K6RuPt2I18 (potassium ruthenium platinum iodide) [#128] by ML-r²SCAN+rVV10 shifted to the HSE06 gap → direct absorption edge (α = 1 μm⁻¹) 1.26 eV
Ba3Mn2HfO9 [P63/mmc] by ML-r²SCAN+U shifted to the HSE06 gap → direct absorption edge (α = 1 μm⁻¹) 3.98 eV
Ca2YAlS5 (calcium yttrium aluminum sulfide) [#25] by ML-r²SCAN shifted to the HSE06 gap → direct absorption edge (α = 1 μm⁻¹) 3.54 eV
Zn2BeSiSe4 [#31] by ML-r²SCAN shifted to the HSE06 gap → direct absorption edge (α = 1 μm⁻¹) 2.41 eV
Rb2SrNiF6 (rubidium strontium nickel fluoride) [#225] by ML-r²SCAN+U shifted to the HSE06 gap → direct absorption edge (α = 1 μm⁻¹) 7.11 eV
Sr3NiNbO6 (strontium nickel niobium oxide) [#15] by ML-r²SCAN+U shifted to the HSE06 gap → direct absorption edge (α = 1 μm⁻¹) 2.25 eV
ZnInGaTeS3 [#10] by ML-r²SCAN+rVV10 shifted to the HSE06 gap → direct absorption edge (α = 1 μm⁻¹) 2.30 eV
Na7Cr7B2Te14Se3 [#166] by ML-r²SCAN shifted to the HSE06 gap → direct absorption edge (α = 1 μm⁻¹) 1.34 eV